Surrogate-model predictions

Cmcm Pd3S(111) on Fm-3m DyH2(111) by ML-predicted r2SCAN+rVV10 → work of separation 2.6 J/m²
TiRu(100) on top of Pb(100) by ML-predicted r2SCAN+rVV10 → work of separation 2.84 J/m²
LiF(110) with a Pt3Sn(111) overlayer by ML-predicted r2SCAN+rVV10 (remark: this method failed a lab check: a work of adhesion's change between two substrates) → work of separation 0.59 J/m²
Pm-3n Nb3Sn(100) on I4/m Zr5Te4(110) by ML-predicted r2SCAN+rVV10 → work of separation 1.77 J/m²
Cmcm YGe(111) on Im-3m Na(110) by ML-predicted r2SCAN+rVV10 → work of separation 0.84 J/m²
Fddd TiSi2(111) on Cmcm CaTi2O4(001) by ML-predicted r2SCAN+rVV10 → work of separation 1.46 J/m²
NdSe(100) on top of Ti2GaN(0001) by ML-predicted r2SCAN+rVV10 → work of separation 2.13 J/m²
TiGa3(101) on top of Nb5Te4(110) by ML-predicted r2SCAN+rVV10 → work of separation 1.4 J/m²
Zr-terminated ZrB2(0001) with an Os(0001) overlayer by ML-predicted r2SCAN+rVV10 (remark: this method has passed no lab check, and failed one on pairs that react) → work of separation 5.55 J/m²
LaRu2(100) on top of ScB12(110) by ML-predicted r2SCAN+rVV10 → work of separation 3.95 J/m²
Pm-3m TiRu(100) on P-3m1 Sb2Te(0001) by ML-predicted r2SCAN+rVV10 → work of separation 2.38 J/m²
P213 CoSi(110) on Pbcn Mo2C(101) by ML-predicted r2SCAN+rVV10 → work of separation 3.69 J/m²
R-3m RbYS2(10-11) on R-3m KHoS2(10-11) by ML-predicted r2SCAN+rVV10 → work of separation 1.11 J/m²
TiAl(110) on top of PdP2O6(010) by ML-predicted r2SCAN+rVV10 (remark: this method failed a lab check: work of separation) → work of separation 1.64 J/m²
PdTe2(0001) on top of WS2(0001) by ML-predicted r2SCAN+rVV10 (remark: this method failed a lab check: work of separation) → work of separation 0.28 J/m²
ScSe(100) on top of CrB4(101) by ML-predicted r2SCAN+rVV10 → work of separation 2.05 J/m²
BaNb4O6(001) on top of BaSb2O6(11-20) by ML-predicted r2SCAN+rVV10 (remark: this method failed a lab check: work of separation) → work of separation 2.06 J/m²
P63/mmc TiSe(10-10) on Fm-3m YSb(100) by ML-predicted r2SCAN+rVV10 → work of separation 0.46 J/m²
Ta2B(101) on top of Cu(111) by ML-predicted r2SCAN+rVV10 → work of separation 3.68 J/m²
SnF4(001) on top of LaAsTe(001) by ML-predicted r2SCAN+rVV10 → work of separation 0.69 J/m²
NiB(111) on top of KAuO2(001) by ML-predicted r2SCAN+rVV10 (remark: this method failed a lab check: work of separation) → work of separation 0.45 J/m²
V2C(111) on top of Ta2C(01-11) by ML-predicted r2SCAN+rVV10 → work of separation 4.48 J/m²
NbGa3(112) on top of ZnGa2Te4(100) by ML-predicted r2SCAN+rVV10 (remark: this method failed a lab check: work of separation) → work of separation 0.79 J/m²
Ti2InN(0001) on top of SrBiO3(011) by ML-predicted r2SCAN+rVV10 (remark: this method failed a lab check: work of separation) → work of separation 4.59 J/m²
HfSiO4(100) on top of ZnSnAs2(101) by ML-predicted r2SCAN+rVV10 → work of separation 0.53 J/m²
ZrTe5(010) on top of Sc5Ge3(0001) by ML-predicted r2SCAN+rVV10 → work of separation 1.72 J/m²
Fm-3m ScSb(100) on P63/mcm Y5Si3(10-10) by ML-predicted r2SCAN+rVV10 → work of separation 1.72 J/m²
Pm-3m SrTl(100) on Fm-3m ThN(100) by ML-predicted r2SCAN+rVV10 → work of separation 1.39 J/m²
AgBr(110) on top of hexagonal ZnS(10-10) [4H polytype] by ML-predicted r2SCAN+rVV10 → work of separation 0.64 J/m²
Ba3As2O8(01-12) on top of MgAl2O4(110) by ML-predicted r2SCAN+rVV10 → work of separation 1.58 J/m²
TiAl-terminated Ti3AlC(111) with a Bi(0001) overlayer by ML-predicted r2SCAN+rVV10 (remark: this method has passed no lab check, and failed one on pairs that react) → work of separation 1.45 J/m²
AlTi4N3(0001) on top of AlB2(0001) by ML-predicted r2SCAN+rVV10 → work of separation 7.01 J/m²